Machine-learning estimates, not calculations

{"formula": "SrO (100) on a ZnP₂ (001) substrate", "xc": "ML-estimated r2SCAN+rVV10", "work of separation [J/m²]": 0.76}
{"formula": "HfSi (210) on a Na (110) substrate", "xc": "ML-estimated r2SCAN+rVV10", "work of separation [J/m²]": 0.97}
{"formula": "I4/m Nb5Te4(110) on Fm-3m NaF(100)", "xc": "ML-estimated r2SCAN+rVV10", "remark": "this method failed a lab check: work of separation", "work of separation [J/m²]": 0.21}
{"formula": "As (0001) on a TaB (010) substrate", "xc": "ML-estimated r2SCAN+rVV10", "work of separation [J/m²]": 2.91}
{"formula": "R-3m Ti5Al2C3(0001) on Pbcn W2C(010)", "xc": "ML-estimated r2SCAN+rVV10", "work of separation [J/m²]": 4.97}
{"formula": "ScAl₃ (110) on a SrCl₂ (111) substrate", "xc": "ML-estimated r2SCAN+rVV10", "remark": "this method failed a lab check: work of separation", "work of separation [J/m²]": 0.4}
{"formula": "MoSi₂ (001) on a BaSnO₃ (100) substrate", "xc": "ML-estimated r2SCAN+rVV10", "remark": "this method failed a lab check: work of separation", "work of separation [J/m²]": 2.3}
{"formula": "NiSi₂ (111) on a CuSe₂ (010) substrate", "xc": "ML-estimated r2SCAN+rVV10", "work of separation [J/m²]": 1.05}
{"formula": "P4/nmm NaMgAs(001) on Pmna PdP2O6(010)", "xc": "ML-estimated r2SCAN+rVV10", "work of separation [J/m²]": 0.96}
{"formula": "HfH₂ (101) on a ZrGe (110) substrate", "xc": "ML-estimated r2SCAN+rVV10", "work of separation [J/m²]": 1.92}
{"formula": "Pm-3m NdCd(111) on I4/mcm Hf2Si(001)", "xc": "ML-estimated r2SCAN+rVV10", "work of separation [J/m²]": 2.71}
{"formula": "Co₂AlSi₂ (0001) on a CrSb (101̄0) substrate", "xc": "ML-estimated r2SCAN+rVV10", "work of separation [J/m²]": 1.84}
{"formula": "hexagonal C (0001) on a rhombohedral GeTe (112̄0) substrate", "xc": "ML-estimated r2SCAN+rVV10", "remark": "this method failed a lab check: work of separation", "work of separation [J/m²]": 0.32}
{"formula": "Ti (0001) coating on Al-ended Nb₂AlC (0001)", "xc": "ML-estimated r2SCAN+rVV10", "remark": "this method has passed no lab check, and failed one on pairs that react", "work of separation [J/m²]": 3.95}
{"formula": "HfTe₃ (001) on an AlSb (100) substrate", "xc": "ML-estimated r2SCAN+rVV10", "remark": "this method failed a lab check: work of separation", "work of separation [J/m²]": 0.5}
{"formula": "NbAu₂ (101̄0) on an YGa₂ (0001) substrate", "xc": "ML-estimated r2SCAN+rVV10", "work of separation [J/m²]": 3.46}